As2Se3 (P21/c, No. 14), F_Se center | ML-DD-RSH-CAM (remark: further charges may be stable) | charge-state transition level (0/1+) referenced to the VBM: 1.14 eV
CuAlCl4 (P-42c), interstitial H | ML-DD-RSH-CAM (remark: further charges may be stable) | charge-state transition level (0/1+) referenced to the VBM: 3.14 eV
Zn4V6N12S (I-43m), interstitial Zn | ML-HSE06 (remark: further charges may be stable) | charge-state transition level (0/1+) referenced to the VBM: 2.24 eV
Rh2O3(II)-type Ga2O3, Mg_Ga center | ML-r²SCAN with HSE06 band edges (remark: further charges may be stable) | charge-state transition level (0/1+) referenced to the VBM: 0.76 eV